Properties predicted by machine learning for materials that may not exist (not first-principles results)

Calculations on triclinic MoNOF7 (P-1) with ML-r²SCAN+rVV10 (remark: without LO-TO splitting) yield a highest phonon wavenumber at q = 0 (without LO–TO splitting) of 2108 1/cm.
Calculations on SrVO3/Si(111), with P segregated at the interface with ML-r²SCAN with HSE06 band edges (remark: this method failed a lab check) yield a Φ_Bn of 0.38 eV.
With ML-r2SCAN meta-GGA, we obtain for triclinic Rb4P6PdSe11 (P-1) an optical dielectric constant calculated with r2SCAN of 5.16.
With ML-r2SCAN meta-GGA, we obtain for Hf0.91Nb0.09Ox glass (remark: a learned potential made the glass) a static relative permittivity of 19.8.
Calculations on tetragonal Cr2NiO4 (P4_32_12) with ML-r²SCAN and HSE06 yield a low-frequency dielectric constant of 9.6.
With ML-r2SCAN meta-GGA, we obtain for tetragonal ZnTi2K4As4 (P-42m) an E_form of -0.70 eV per atom.
With ML-r²SCAN+U, we obtain for the (10-11) surface of CaNiO3 (P63/mmc) (from the bulk band edges) an ionization potential (IP) of 5.67 eV.
With ML-HSE06 hybrid DFT, we obtain for Si on Sb's site in GdGe26Si26Sb (R3m) (remark: further charges may be stable) a charge-state transition level (0/-) referenced to the VBM of 0.05 eV.
Calculations on Nb2PoTe2SeI4 (P-1) (at 300 K) with ML-r²SCAN+rVV10 yield a κ_lat without phonon-isotope scattering of 1.67 W/mK.
Calculations on orthorhombic AlZr2AcNa4O9 (Imma) with ML-r2SCAN meta-GGA yield an electron effective mass of 0.57 m₀.
Calculations on the (20-1) face of monoclinic GdKSiS4 (P2_1) with ML-r²SCAN+rVV10 yield an ionization potential (IP) of 5.01 eV.
Calculations on N_O in rhombohedral Si5O25P6 (R-3) (growth conditions giving the lowest defect formation energy) with ML-r²SCAN with HSE06 band edges (remark: further charges may be stable) yield a formation energy with the Fermi level at midgap of 1.27 eV.